# ML estimates for materials that may not exist (not first-principles results)

We ran ML-r²SCAN on Br4 Po1 Rb2 S1 [Cmcm] and found that its predicted lowest direct bandgap is 2.4 eV.
We ran ML-r2SCAN+U+rVV10 on La8Mg4Sn3PbO24 [C2/c] and found that its predicted lowest direct bandgap is 3.2 eV.
We ran ML-HSE on Be1 Br4 Ca1 [P2<sub>1</sub>/c] and found that its predicted lowest direct bandgap is 6.0 eV.
We ran ML-r2SCANh on S8 Sn1 Ti3 [P2] and found that its predicted lowest direct bandgap is 1.0 eV.
When As1 F1 Sr2 [Pbca] is calculated with ML-HSE06+D3, the predicted lowest direct bandgap is 2.0 eV.
When Hf3Sc2Pa2SnO16 [I-4m2] is calculated with ML-HSE, the predicted lowest direct bandgap is 4.8 eV.
We ran ML-HSE on O17 Sn4 Sr8 [Cm] and found that its predicted lowest direct bandgap is 3.9 eV.
When magnesium pyroarsenate [Imma] is calculated with ML-r²SCAN, the predicted lowest direct bandgap is 2.9 eV.
When B10 H12 O4 [P2<sub>1</sub>/c] is calculated with ML-HSE, the predicted lowest direct bandgap is 5.7 eV.
We ran ML-r2SCAN+U on Co1 Na3 O12 S3 [P-1] and found that its predicted lowest direct bandgap is 1.5 eV.
When KAg2F6 [P4/m] is calculated with ML-HSE, the predicted lowest direct bandgap is 1.5 eV.
When Gd2 O9 W3 [P3<sub>1</sub>21] is calculated with ML-HSE, the predicted lowest direct bandgap is 1.7 eV.
We ran ML-HSE06+D3 on As1 In1 S3 [Pnma] and found that its predicted lowest direct bandgap is 1.7 eV.
When Rb2SnP2 [Ibam] is calculated with ML-r2SCAN+rVV10, the predicted lowest direct bandgap is 1.9 eV.
We ran ML-r2SCAN+rVV10 on Y2MoO6 [Pbcn] and found that its predicted lowest direct bandgap is 2.9 eV.
We ran ML-r2SCAN+rVV10 on Cs2 Na1 Sb2 Tl1 [Ibam] and found that its predicted lowest direct bandgap is 0.6 eV.
We ran ML-r2SCAN+rVV10 on Ba2 Pu1 S6 Zr1 [P2<sub>1</sub>/c] and found that its predicted lowest direct bandgap is 0.7 eV.
When As7 Cl64 Fe8 P1 [C2] is calculated with ML-r2SCAN+U+rVV10, the predicted lowest direct bandgap is 1.6 eV.
We ran ML-r2SCAN+rVV10 on NaTlCa2Br6 [R3] and found that its predicted lowest direct bandgap is 4.5 eV.
When Cs1 F6 Fe1 Ga1 [Imma] is calculated with ML-HSE, the predicted lowest direct bandgap is 3.4 eV.
When AgGeF5 [Immm] is calculated with ML-HSE, the predicted lowest direct bandgap is 4.0 eV.
We ran ML-HSE on Cl6 Sc1 Tl1 Zn1 [C2] and found that its predicted lowest direct bandgap is 4.7 eV.
We ran ML-HSE on Ba6 S1 Se2 Te3 [C2/m] and found that its predicted lowest direct bandgap is 2.6 eV.
When K3 La1 Np2 Po6 [C2/m] is calculated with ML-r2SCAN+rVV10, the predicted lowest direct bandgap is 1.3 eV.